These calculated values have been blurred a little, so none is exact

According to approximate r2SCAN, interstitially diffusing N in the -3 charge state in Sc2O3 (Ia-3) (bixbyite) (remark: In r2SCAN a form with the displaced host atom further from the guest, or the host further rearranged, lies up to 0.3 eV below the lowest compact form) has an energy barrier for diffusion (excluding formation) (in all three dimensions) of 2.35 eV.
According to approximate HSE06, substitutional Ga on the Sb sublattice next to a Zn atom occupying a Ga site in zinc-blende GaSb (remark: Ga_Sb(0) may not be converged) has a stabilization energy of the pair in Ga_Sb(0) + Zn_Ga(-1) → Ga_Sb–Zn_Ga(-1) of 0.07 eV.
At the approximate HSE06 level, a complex of Y at a site normally held by Hf and one S atom in place of a host O atom at nearest-neighbour separation in monoclinic HfO2 (remark: a level of S_O–Y_Hf may be missing) shows an energy gain upon S_O(+2) + Y_Hf(-1) → S_O–Y_Hf(+1) of 0.91 eV.
According to approximate HSE06, a nearest-neighbor pair of an Y atom occupying a Hf site and Ti substituting for Hf in HfZrO4 (Pc) (an ordered alloy) (remark: the host may rearrange around Ti_Hf–Y_Hf(+1)) has a binding energy (positive if they attract) (Ti_Hf(+1) + Y_Hf(0) → Ti_Hf–Y_Hf(+1)) of 0.58 eV.
At the approximate HSE06 level, B substituting for Si adjacent to the Zn_Si substitutional defect in silicon shows a depth of the 0/-1 level below the CBM of 1.1 eV.
According to approximate HSE06, a complex of Y on the Zr site and an O vacancy in zircon, ZrSiO4 has a binding energy when E_F lies at mid-gap of 1.04 eV.
At the approximate HSE06 level, Cd on Ga's site next to Sc on Ga's site in wurtzite GaN shows a binding energy (positive if they attract) (Cd_Ga(0) + Sc_Ga(0) → Cd_Ga–Sc_Ga(0)) of 0.18 eV.
According to approximate HSE06, Mg on Si's site next to interstitial H in α-quartz SiO2 (P3221) has a binding energy (positive if they attract) (Fermi level at mid-gap) of 3.49 eV.
According to approximate HSE06, the Si-on-Al substitution and C at a site normally held by N on neighbouring sites in wurtzite AlN (P63mc) has a transition level above valence band (+1/0) of 0.8 eV.
At the approximate HSE06 level, La occupying one Zr site next to the Ge-on-Zr substitution in monoclinic ZrO2 (P21/c) (remark: the host may rearrange around La_Zr(+2)) shows a binding energy (positive if they attract) (Fermi level at the host's own trapped hole's level) of 0.34 eV.
According to approximate HSE06, the +4 state of Ti atom at an interstitial site in Y2O3 (Ia-3) (bixbyite) (remark: r2SCAN's barrier changed by -0.51 eV from the smaller supercell to the larger, so it may not be converged in the cell's size) has a diffusion barrier (in all three dimensions) of 1.79 eV.
At the approximate HSE06 level, the nearest-neighbour pair of B at a site normally held by Si and a single As atom replacing Si in zinc-blende SiGe (F-43m) (an ordered alloy) (remark: As_Si–B_Si(0) can rearrange into a lower defect; B_Si(-1) can rearrange into a lower defect) shows a binding energy (attraction positive) for As_Si(+1) + B_Si(-1) → As_Si–B_Si(0) of 0.83 eV.
At the approximate HSE06 level, a complex of substitutional F on the O sublattice and N in place of one O atom in quartz-type GeO2 (remark: the host may rearrange around F_O–N_O(+3); F_O–N_O(+3) may not be converged; F_O–N_O(+1) has rearranged away from the named sites) shows a +3/+1 level relative to the VBM of 0.71 eV.
According to approximate HSE06, the C_B substitutional defect with C substituting for N as its nearest neighbour in h-BN has a thermodynamic 0/-1 level above the valence band of 5.21 eV.
According to approximate HSE06, Cd on Ga's site next to a vacancy of Ga in zinc-blende GaP (remark: Cd_Ga–v_Ga can rearrange into a lower defect; v_Ga can rearrange into a lower defect) has a binding energy for Cd_Ga(-1) + v_Ga(-2) → Cd_Ga–v_Ga(-3) of 0.32 eV.
At the approximate HSE06 level, Si vacancy in 4H-SiC (P63mc) (remark: v_Si(+1) can rearrange into a lower defect; v_Si can rearrange into a lower defect; at or just beyond a band edge in HSE06) shows a +1/0 charge-state transition energy above the VBM of 0.01 eV.